To the reader: each result here is what a machine-learned model estimates the named functional would give, not a calculation or measurement. Some random noise has been added.

Our estimated HSE06 estimate of the total binding energy for the vacancy-dopant cluster Ge2Se2V in silicon (remark: all defects neutral) is 6.1 eV.
For reference, the estimated HSE06 overall binding energy for a vacancy decorated with one Sb and two S on adjacent substitutional sites in Ge (remark: all defects neutral) is 5.9 eV.
The predicted pairing energy (isolated neutral defects minus neutral pair, positive if bound) for the B-on-Ge substitution as a nearest neighbour of a single O interstitial in SiGe, using estimated HSE06, is about 0.93 eV.
Turning to SiGe, ordered as zinc blende (the real alloy is random) containing interstitial Ag and the P_Si substitutional defect as nearest neighbours, the estimated HSE06 binding energy (neutral pair relative to its separate neutral parts, positive if bound) amounts to about 0.31 eV.
We consider the vacancy-dopant cluster Si3V in Ge (Fd-3m) with the H interstitial attached, for which the estimated HSE06 trapping energy (energy released when the neutral cluster binds one more neutral interstitial) is 1.94 eV.
The estimated HSE06 number for the complex binding energy (sum of the two neutral formation energies minus that of the neutral pair) of Be at a site normally held by Si and the Sc_Si substitutional defect on neighbouring sites in SiGe is 0.4 eV.
Estimated HSE06 predicts the neutral-interstitial binding energy for the defect in germanium made by adding one Al atom in an interstitial position to a vacancy whose nearest neighbours include four S to be about 2.50 eV.
Using estimated HSE06, we find that the pair binding energy (neutral charge states, negative if unbound) for Mn occupying one Si site and Ga occupying one Si site in adjacent positions in the SiGe, ordered as zinc blende (the real alloy is random) lattice is 0.4 eV.
When a single AlAs3V defect in Si is treated with estimated HSE06, the cluster binding energy (isolated neutral vacancy and dopants minus the neutral cluster) is 6.3 eV.
With the estimated HSE06 functional, the sequential binding energy (energy with which the preformed neutral cluster holds one further neutral interstitial) for one Cu atom in an interstitial position trapped by a vacant site bordered by three Ge in substitutional positions in Si works out to about 3.56 eV.
In the case of a vacancy decorated with three Zn and one In on adjacent substitutional sites in Si (remark: all defects neutral), the total vacancy-dopant binding energy from estimated HSE06 is 6.3 eV.
For the binding energy (separated minus paired, all defects neutral) for the Zr_i defect adjacent to Nb substituting for Ge in germanium, the estimated HSE06 value is 1.6 eV.
The estimated HSE06 incremental interstitial binding energy for one N atom in an interstitial position trapped by a vacancy with three C on neighbouring lattice sites in germanium (remark: all defects neutral) is 3.8 eV.
